According to ML-r2SCAN meta-GGA, W–B amorphous alloy (72 at.% W and 28 at.% B) (remark: a learned potential made the glass; the modulus is about 15% above a fully relaxed glass's) has an elastic modulus (E) of 276 GPa.
According to ML-r²SCAN+rVV10, a-Mo–B–H (36 at.% Mo, 24 at.% B and 40 at.% H, 1.984 g/cm3) (remark: a learned potential made the glass) has an elastic modulus (E) of 183 GPa.